# ML estimates for real and hypothetical materials (not calculations)

## tetragonal Ga₂SiS [I4̄2d, no. 122], (102) surface
an ML model of the study of adsorption in HSE06 (starting from r2SCAN+rVV10's structures) results
adsorption energy of O by HSE06: -0.12 eV

## monoclinic Sr-Ir-Ga compound Sr₄Ir₂Ga₃ [P2₁/m, no. 11], (100) surface
ML-RPBE results
adsorption energy of OH by RPBE: -1.70 eV